Machine-learning estimates, not calculations

compound  space group  case  functional  result
4H-SiC  -  Al on C's site next to As on Si's site  surrogate HSE06  binding energy for E_F pinned at the valence band's top -0.02 eV
wurtzite AlN  -  Al at an interstitial site and substitutional Te on the N site on neighbouring sites  surrogate HSE06  charge-neutral pair binding energy 1.82 eV
diamond cubic Si  -  Br on the Si sublattice in the first coordination shell of one Cr atom in an interstitial position  estimated HSE06  energy lowering upon pairing, Br_Si(+2) + Cr_i(+1) → Br_Si–Cr_i(+3) -0.11 eV
α-quartz SiO2  -  complex of an interstitial O atom and substitutional Sc on the Si site at nearest-neighbour separation  ML-estimated HSE06  binding energy (positive if they attract) (Sc_Si(-1) + O_i(-1) → Sc_Si–O_i(-2)) -0.43 eV
ZB GaAs  -  Sb occupying one Ga site in the first coordination shell of Ga substituting for As  estimated HSE06  binding energy (positive if they attract) (Ga_As(-1) + Sb_Ga(+2) → Ga_As–Sb_Ga(+1)) 1.24 eV
monoclinic HfO2  -  C_Hf-Cu_i complex  ML-predicted HSE06  binding energy (positive if they attract) (C_Hf(0) + Cu_i(+2) → C_Hf–Cu_i(+2)) 1.66 eV
HfZrO4  Pc  La_Hf-Cu_i pair, an ordered alloy  ML-estimated HSE06  binding energy of the pair in charge state -3 0.33 eV
monoclinic ZrO2  -  Li_Zr-Y_Zr pair  estimated HSE06  energy gain upon Li_Zr(-1) + Y_Zr(-1) → Li_Zr–Y_Zr(-2) 0.3 eV
wurtzite GaN  -  Se_N-N_i pair  ML-HSE06  binding energy (positive if they attract) (Se_N(+1) + N_i(0) → Se_N–N_i(+1)) -0.74 eV